ML-r2SCAN+U gives Li2CdNi2HgO8 (Pc) an estimated energy gap of 0.7 eV.

ML-r2SCAN+rVV10 gives the (101) surface of GaAl4As5 (Pmc21) an IP of 5.5 eV.

ML-r2SCAN+rVV10 gives the (110) surface of Li2AgAlAs2 (I-42d) an IP of 4.6 eV.

ML-r2SCAN+rVV10 with HSE06 band edges predicts that a NbSi<sub>2</sub> (0001) contact on LiBr (100) (remark: this method failed a lab check) has a Schottky barrier to the conduction band of 2.6 eV.

ML-r2SCAN+rVV10 gives In<sub>3</sub>Sn<sub>3</sub>Se<sub>8</sub> (R-3m) a shear modulus μ of 13 GPa.

ML-r2SCAN+rVV10 predicts that calcium nitride (P-3m1) has a heat of formation of -0.9 eV/atom.

ML-r2SCAN+rVV10 gives Ge<sub>12</sub>H<sub>15</sub>N<sub>7</sub>O<sub>2</sub> (P2<sub>1</sub>/m) a m<sub>h</sub> of 2.3 m₀.

ML-r2SCAN predicts that V<sub>2</sub>WMn<sub>3</sub> (P4/mmm) has a shear modulus μ of 85 GPa.

ML-r2SCAN+rVV10 predicts that a neutral calcium vacancy in Ca<sub>3</sub>Y<sub>2</sub>S<sub>6</sub> (C2/m) (under calcium-rich conditions) has a formation energy E<sub>f</sub> of 7.8 eV.

ML-RPBE gives Sc<sub>3</sub>ZrN (010) (Cm) a DFT (RPBE) adsorption energy for O* of -3.6 eV.

ML-r2SCAN predicts that Cr<sub>3</sub>HgIr<sub>4</sub>Pt<sub>4</sub> (I4mm) has a shear modulus μ of 102 GPa.

ML-r2SCAN gives Ca<sub>2</sub>P<sub>7</sub>I (100) (P2<sub>1</sub>3) an IP of 5.4 eV.